Within ML-DFT (r2SCAN), the (130) surface of CuRuO4 [Cmmm] is found to have a work function of 6.5 eV.